Calculated results with some random noise added

When In occupying one Si site immediately neighbouring interstitial Co in diamond cubic Si is calculated with approximate HSE06, the complex binding energy with E_F at mid-gap is 0.26 eV. We ran approximate HSE06 on substitutional Mo on the In sublattice beside a Mg atom occupying an In site in cubic In2O3 and found that its binding energy (positive if they attract) (Mg_In(-1) + Mo_In(+3) → Mg_In–Mo_In(+2)) is 1.34 eV. We ran approximate HSE06 on a H_i interstitial beside an Ag atom occupying a Zn site in wurtzite ZnO (P63mc) and found that its binding energy for Ag_Zn(-1) + H_i(+1) → Ag_Zn–H_i(0) is 0.98 eV. We ran approximate HSE06 on Ta occupying one Hf site next to N on the O sublattice in HfZrO4 (Pc) (an ordered alloy) and found that its energy released by the reaction N_O(+3) + Ta_Hf(+1) → N_O–Ta_Hf(+4) is 0.02 eV.